Estimated by a model fitted to DFT

Q: What does ML-DFT-HSE06 give for Sn on C's site next to interstitial Co in C [Fd-3m] (remark: shallow levels aren't counted)?
A: The transition level above valence band (0/-1) is 4.11 eV.

Q: What does surrogate DFT-HSE06 give for a Se-for-O substitution neighboring a Sr-for-Be substitution (Se(O)–Sr(Be)) in wurtzite beryllium oxide (remark: shallow levels aren't counted)?
A: The transition level above valence band (+2/+1) is 1.66 eV.

Q: What does ML-predicted DFT-HSE06 give for a Si-for-Y substitution neighboring the Li interstitial (Si(Y)–Li(i)) in cubic yttrium oxide [Ia-3] (remark: shallow levels aren't counted)?
A: The transition level above valence band (+2/0) is 4.38 eV.

Q: What does surrogate DFT-HSE06 give for an As-for-B substitution neighboring a F-for-N substitution (As(B)–F(N)) in zinc-blende boron nitride (remark: shallow levels aren't counted)?
A: The transition level above valence band (0/-1) is 5.01 eV.

Task: estimate the ML-predicted DFT-HSE06 result for a Sr-for-Si substitution neighboring a Zr-for-Si substitution (Sr(Si)–Zr(Si)) in beta-silicon nitride [P6_3/m] (remark: shallow levels aren't counted).
Answer: transition level above valence band (+1/0) 0.49 eV

Task: estimate the ML-estimated DFT-HSE06 result for a C-for-Al substitution neighboring a Te-for-O substitution (C(Al)–Te(O)) in α-alumina [R-3c] (remark: shallow levels aren't counted).
Answer: transition level above valence band (-3/-4) 7.22 eV

Q: What does ML-estimated DFT-HSE06 give for a Fe-for-Hf substitution neighboring the Mn interstitial (Fe(Hf)–Mn(i)) in ordered Hf0.5Zr0.5O2 [Pc] (ordered arrangement of the alloy atoms) (remark: shallow levels aren't counted)?
A: The transition level above valence band (+3/+2) is 1.67 eV.

Task: estimate the estimated DFT-HSE06 result for a Nb-for-Hf substitution neighboring a Sr-for-Hf substitution (Nb(Hf)–Sr(Hf)) in hafnium oxide (HfO2) [Pca2_1] (remark: shallow levels aren't counted).
Answer: transition level above valence band (-4/-5) 6.02 eV

Q: What does estimated DFT-HSE06 give for Sc on Zr's site next to Sn on Zr's site in monoclinic ZrO2 [P21/c] (remark: shallow levels aren't counted)?
A: The transition level above valence band (+1/0) is 0.39 eV.

Q: What does ML-predicted DFT-HSE06 give for C on Ga's site next to Lu on Ga's site in zinc-blende GaAs [F-43m] (remark: shallow levels aren't counted)?
A: The transition level above valence band (+1/0) is 1.21 eV.

Q: What does ML-DFT-HSE06 give for an In-for-Ga substitution neighboring a Sb antisite on the Ga site (In(Ga)–Sb(Ga)) in gallium antimonide (GaSb) (remark: shallow levels aren't counted)?
A: The transition level above valence band (+1/0) is 0.57 eV.

Q: What does ML-DFT-HSE06 give for a C-for-O substitution neighboring a Ta-for-Sn substitution (C(O)–Ta(Sn)) in tetragonal rutile tin dioxide (remark: shallow levels aren't counted)?
A: The transition level above valence band (+3/0) is 2.14 eV.

Q: What does estimated DFT-HSE06 give for an Y-for-Al substitution neighboring the Li interstitial (Y(Al)–Li(i)) in aluminum nitride (AlN) (remark: shallow levels aren't counted)?
A: The transition level above valence band (+1/-1) is 5.24 eV.

Q: What does ML-estimated DFT-HSE06 give for Al on B's site next to interstitial Mn in cubic BAs [F-43m] (remark: shallow levels aren't counted)?
A: The transition level above valence band (+1/0) is 1.29 eV.

Task: estimate the surrogate DFT-HSE06 result for C on O's site next to Ca on In's site in bixbyite In2O3 [Ia-3] (remark: shallow levels aren't counted).
Answer: transition level above valence band (+3/+1) 2.58 eV

Q: What does estimated DFT-HSE06 give for a S-for-O substitution neighboring the Cl interstitial (S(O)–Cl(i)) in rutile (titanium dioxide) (remark: shallow levels aren't counted)?
A: The transition level above valence band (+1/0) is 2.22 eV.